Estimated by a model fitted to DFT

ML-estimated r2SCAN+rVV10 predicts that C2/m Nb2Se(100) on Pn-3m Ag2O(110) (remark: this method failed a lab check: work of separation) has a work of separation of 3.17 J/m². ML-estimated r2SCAN+rVV10 gives I4/mcm Cr5B3(101) on P63/mmc Mg(0001) a work of separation of 2.94 J/m². ML-estimated r2SCAN+rVV10 predicts that P63/mmc Os(0001) on F-43m BeTe(111)B (remark: this method failed a lab check: work of separation) has a work of separation of 1.69 J/m². ML-estimated r2SCAN+rVV10 gives SrPd₅(101̄0) on top of Mg₄Ta₂O₉(0001) (remark: this method failed a lab check: work of separation) a work of separation of 1.01 J/m². ML-estimated r2SCAN+rVV10 gives LaP(100) on top of AlN(101̄0) a work of separation of 1.08 J/m². ML-estimated r2SCAN+rVV10 gives LaRu₂(100) on top of Mo₂N(001) a work of separation of 3.13 J/m². ML-estimated r2SCAN+rVV10 predicts that CaSe(100) on top of TeO₃(101̄1) has a work of separation of 1.55 J/m². ML-estimated r2SCAN+rVV10 gives TiTc(110) on top of CaF₂(110) (remark: this method failed a lab check: work of separation) a work of separation of 0.65 J/m².